Approximate values: calculated results with some random noise added.

Q: What is the approximate DFT (r2SCAN) Arrhenius activation energy for diffusion for diffusion of the Mn_Ti-V_Ti complex in hcp Ti (P6₃/mmc, #194)? A: about 3.2 eV.
For the Arrhenius activation energy for diffusion for diffusion of the Zr_Al-V_Al complex in fcc Al (Fm3̄m, #225), the approximate DFT (r2SCAN) value is about 1.5 eV.
The approximate DFT (r2SCAN) value of the Arrhenius activation energy for diffusion for diffusion of the Si_Mo-V_Mo complex in bcc Mo (Im3̄m, #229) is 3.80 eV.
Estimated Arrhenius activation energy for diffusion for vacancy-mediated vanadium diffusion on the titanium sublattice in hcp Ti (P6₃/mmc, #194) (remark: The search reached its limit of time before it had tried every likely hop, so a lower path is likelier than usual) (approximate DFT (r2SCAN)): 2.5 eV.
The value we adopt for the approximate DFT (r2SCAN) Arrhenius activation energy for diffusion of Ta migration by the vacancy mechanism in Rh (Fm-3m, fcc, on Rh's site, paired with a vacancy of Rh) is about 4.00 eV.
